Values estimated by a neural network for known or invented materials (not calculations).

Calculations on rhombohedral TaMn3Nb2Au [R-3m] with ML-r²SCAN yield an estimated band gap of 0.0 eV.

With ML-r²SCAN, we obtain for Pd3Al7Ge [Pn-3m] an estimated band gap of 0.0 eV.

With ML-r2SCAN+U, we obtain for orthorhombic La3PuO8 [Cmcm] an estimated band gap of 1.8 eV.

With ML-r²SCAN, we obtain for tetragonal Ti4Nb2C7 [P-4m2] an estimated band gap of 0.0 eV.

With ML-r2SCANh, we obtain for CoO2 [I4/m] an estimated band gap of 1.9 eV.

Calculations on Sr5Y5Ga2Bi6 [P63/mcm] with ML-r²SCAN yield an estimated band gap of 0.0 eV.

With ML-r2SCAN+rVV10, we obtain for monoclinic KZrS2F [P21/m] an estimated band gap of 1.9 eV.

With ML-r²SCAN, we obtain for monoclinic Ca2Fe2Ge2N [C2/m] an estimated band gap of 0.0 eV.

Calculations on triclinic GaSiS3 [P1] with ML-r2SCAN+rVV10 yield an estimated band gap of 2.5 eV.

Calculations on Ho2Au5Br21 [P-1] with ML-r²SCAN (remark: 4f levels left out) yield an estimated band gap of 1.3 eV.

Calculations on Ca3Au7Si4 [Imm2] with ML-r²SCAN yield an estimated band gap of 0.0 eV.

Calculations on tetragonal CaZn8N6 [I-4] with ML-r²SCAN yield an estimated band gap of 0.3 eV.

With ML-r²SCAN, we obtain for orthorhombic Bi4ON3 [Pmna] an estimated band gap of 0.0 eV.

Calculations on tetragonal ScNb2Pt9 [P4/mmm] with ML-r²SCAN yield an estimated band gap of 0.0 eV.

Calculations on tetragonal Lu2V5Bi3O20 [I-42d] with ML-r2SCAN+U yield an estimated band gap of 3.2 eV.

Calculations on ScNbW2 [P3m1] with ML-GGA-PBEsol yield an estimated band gap of 0.0 eV.